Values estimated by a neural network for materials that may not exist:

crystal; symmetry; system; method; remark; result
W2RuSi; P4mm, tetragonal; -; ML-r2SCAN; -; reflectivity (450 nm) 54.8 %
CsLiSiTe3; C222_1, orthorhombic; -; ML-r2SCAN+rVV10 and r2SCAN; -; peak electromechanical coupling k² of the shear thickness mode 0.4 %
amorphous Si0.59Zr0.41O0.781N0.813; -; -; ML-r2SCAN+rVV10; a learned potential made the glass; mean cation coordination number 4.80
scandium chloride (ScCl3); C2/m, monoclinic; at 300 K; ML-r2SCAN+rVV10; -; κL at 100 nm grain size 1.89 W m-1 K-1